Surrogate-model predictions

When Bi2Te3 (0001) with a Xe (111) overlayer is calculated with surrogate r²SCAN+rVV10, the work of separation is 0.18 J/m².
When Zr3Te (101) with a VB (001) overlayer is calculated with surrogate r²SCAN+rVV10, the work of separation is 3.76 J/m².
We ran surrogate r²SCAN+rVV10 on Ti (10-10) with a MoSi2 (101) overlayer and found that its work of separation is 4.48 J/m².
We ran surrogate r²SCAN+rVV10 on I4/mcm Hf2Si(001) on P-4m2 InGaSb2(100) [zincblende (110)] (remark: this method failed a lab check: work of separation) and found that its work of separation is 2.54 J/m².